## Cu2PdMgGa2 (#72)
ML-r²SCAN results
unscreened Drude plasma energy: 6.4 eV

## La2BiPt3In4 (#115)
ML-r²SCAN results
unscreened Drude plasma energy: 3.8 eV

## ScMgAsP (#123)
ML-r²SCAN results
unscreened Drude plasma energy: 5.9 eV

## Pd2SnAs (#187)
ML-r²SCAN results
unscreened Drude plasma energy: 6.2 eV

## Mg14ZnSn (#38)
ML-r²SCAN results
unscreened Drude plasma energy: 5.6 eV

## Fe3Ta2Se8 (#55)
ML-r²SCAN results
unscreened Drude plasma energy: 1.3 eV

## BaSrCoGa (R3m)
ML-r2SCAN+rVV10 results
unscreened Drude plasma energy: 2.0 eV

## Nb3InN (Cmcm)
ML-r²SCAN results
unscreened Drude plasma energy: 3.5 eV

## Bi3In3RhAl2 (#189)
ML-r²SCAN results
unscreened Drude plasma energy: 4.5 eV

## La2AlGeSbPRh4 (#139)
ML-r²SCAN results
unscreened Drude plasma energy: 3.2 eV

## MgPdGa5 (#123)
ML-r²SCAN results
unscreened Drude plasma energy: 7.3 eV

## Ti4BiSbTe2 (#31)
ML-r2SCAN+rVV10 results
unscreened Drude plasma energy: 1.7 eV

## HfCoAl (P-62m)
ML-r²SCAN results
unscreened Drude plasma energy: 2.7 eV

## Ga2MgSe4 (#74)
ML-r²SCAN results
unscreened Drude plasma energy: 1.4 eV

## Hf3RhIr2Ru3 (#189)
ML-r²SCAN results
unscreened Drude plasma energy: 4.3 eV

## YErAl4Ga4Ni (#1)
ML-r²SCAN results
unscreened Drude plasma energy: 4.0 eV